Estimates, from a fitted model

Table. ML-estimated Debye characteristic temperature [K].
Ce2Zn3Cr2S9 317
PtSi2 (Pnma, #62) 369
Ce0.33La0.67 (Fm-3m, #225) 133
TaGaIr 258
CeCo4As12 (Im-3, #204) 407
Eu2Ti2Sb2OF2 241
Sn7Y3Zn2 250
I4/m Ba2CuTe0.92Mo0.08O6 353
Ca0.36Sr0.64Pd3P 228
Te8Mo4Ir2 181
Ga8Y2Pt 307
Ga2LaRh3 (P6/mmm, #191) 388
F-43m MgLa4Ir 164
Sc0.85V0.15N0.87O0.1 705
TmBr3 139
Fe1.1CrCo0.9Ga 418